ML estimates for possibly hypothetical materials.

| crystal | symmetry | case | theory | remark | result |
|---|---|---|---|---|---|
| CaIn2Se4 | R-3m | (0001) surface | ML-r²SCAN+rVV10 | - | IP 5.46 eV |
| CaPd2Cu3 | P6/mmm | - | ML-r²SCAN | - | predicted band gap 0.00 eV |
| amorphous Ge20Sb16Si64 | - | - | ML-r²SCAN+D3 | a learned potential made the glass | formation energy per atom (ΔEf) -0.25 eV per atom |
| Ti16GaCo3Pd18 | Cm | - | ML-r²SCAN | - | predicted band gap 0.00 eV |
| Ti3Ga on a 3C-SiC(100) substrate | - | - | ML-r²SCAN | - | interfacial energy σ 1.36 J/m^2 |
| monolayer SnO on ZrTe2 | - | - | ML-r²SCAN+rVV10 with HSE06 band edges | this method failed a lab check | electron barrier height 2.71 eV |
| Mn4SnTe2 | I4/mmm | at 300 K | ML-r²SCAN+rVV10 | - | isotope-pure lattice thermal conductivity (LTC) 2.57 W/(m K) |
| melt-quenched amorphous Si–Al–O–N (19.4 at.% Si, 19.4 at.% Al, 48.4 at.% O and 12.9 at.% N) | - | - | ML-r²SCAN | a learned potential made the glass | formation energy per atom (ΔEf) -2.55 eV per atom |
| Au3GeP7(110) surface | P2_1/m | from the bulk band edges | ML-HSE06 | - | IP 4.92 eV |
| WFeBi2 | P-3m1 | W/Bi site exchange, charge: 0 | ML-r²SCAN | - | close anti-site pair energy 3.34 eV |
| CuTe(001)/CaMg2Bi2(0001) interface | - | - | ML-r²SCAN+rVV10 with HSE06 band edges | this method failed a lab check | electron barrier height 1.26 eV |
| Mo7Ge3 | P6_3mc | - | ML-r²SCAN | - | E_f -0.05 eV per atom |